# Neural-network predictions

[ML-r2SCAN meta-GGA] ZrO₂ with a Ca₃W metal gate (remark: a learned potential made the glass): unrelaxed work of separation = 3.43 J/m²
[ML-r2SCAN+rVV10 with HSE06 band edges] Pd (001) deposited on CaO (110): electron barrier = 2.76 eV
[ML-r2SCAN with hybrid band edges] CaO₁.₂₉Sn₀.₁₄ on top of GaN (remark: a learned potential made the glass; this method failed a lab check): electron barrier = 0.60 eV
[ML-r2SCAN meta-GGA] SrTa₂Os₂ (space group I4/mmm): shear modulus = 52 GPa
[ML-r2SCAN meta-GGA] Ni dissolved in Ta at 900 K: free energy of segregation to grain boundaries = -1.30 eV
[ML-r2SCAN meta-GGA] Sr6In12Cu10Ag5 (space group Cmm2): formation energy = -0.26 eV/atom
[ML-r2SCAN meta-GGA] Ag3PdGaO4 (space group P-1): shear modulus = 25.4 GPa
[ML-r2SCAN meta-GGA] CaIr2Sn2 (space group I4/mmm): mean linear thermal expansion at 300 K = 10.2 ppm/K
[ML-r2SCAN+D3] melt-quenched amorphous Se₇₀S₃₀ (at.%) (remark: a learned potential made the glass): formation energy = 0.08 eV/atom
[ML-r2SCAN+rVV10] LiH₁₀C₇N₇O₇ (space group P1̄), (011) facet, from the bulk band edges: ionization energy = 7.18 eV
[an ML model of the study of a defect (r2SCAN+rVV10, against HSE06's band edges)] Ag₂CdSnSe₃S (space group P1̄), cadmium-on-tin antisite (CdSn) (remark: further charges may be stable): defect's formation energy in mid-gap, under the growth that favours it = 1.66 eV
[ML-r2SCAN+rVV10 with HSE06 band edges] Sn(100) on YTaO4(010) (M′-fergusonite structure): electron barrier = 1.17 eV
[ML-r2SCAN+rVV10 with HSE06 band edges] SrRuO₃ (010)/ZnAl₂Te₄ (100) (remark: this method failed a lab check): electron barrier = 0.69 eV
[ML-r2SCAN meta-GGA] Hf₆SiGeO₁₆ (space group Cmmm), temperature: 300: mean lattice thermal conductivity with one isotope of each element at 300 K by the Boltzmann equation in r2SCAN = 7.7 W/(m K)
[ML-r2SCAN meta-GGA] CaZn₈N₆ (space group C2/m): formation energy = -0.19 eV/atom
[an ML model of the study of adsorption in HSE06+D4 (starting from r2SCAN's structures)] V₁₂Ge₅ (space group R32), (213̄1) facet: adsorption energy of O by HSE06+D4 = -2.97 eV
[ML-r2SCAN meta-GGA] Sr4Nb25O40 (space group Cmm2): shear modulus = 88 GPa
[ML-r2SCAN meta-GGA] melt-quenched amorphous Si₇₇O₉H₁₄ (2.380 g/cc) (remark: a learned potential made the glass): static dielectric constant = 14.6
[ML-r2SCAN+rVV10] Ba₆As₃O (space group Cmc2₁), (100) facet: surface energy = 0.43 J/m2
[ML-r2SCAN meta-GGA] Ti₂Al₃Ga₆SbTe₆ (space group Amm2): phonon-limited resistivity at 300 K = 61 μΩ cm
[ML-r2SCAN meta-GGA] Mn₂Ni₅Ge (space group Pbam), neutral vacancy on the manganese sublattice (VMn), Mn-rich limit: formation energy = 1.91 eV
[ML-r2SCAN+rVV10] Co (0001) deposited on MoO₂ (1̄01) (remark: this method failed a lab check): work of separation = 1.87 J/m²
[ML-r2SCAN+D3] melt-quenched amorphous Ga₂₆Mg₁₀Te₅₇S₇ (remark: a learned potential made the glass): formation energy = -0.35 eV/atom
[ML-r2SCAN+rVV10] melt-quenched amorphous 52SiO₂·32.4GeO₂·12.1Li₂O·3.5B₂O₃ (remark: a learned potential made the glass): formation energy = -2.49 eV/atom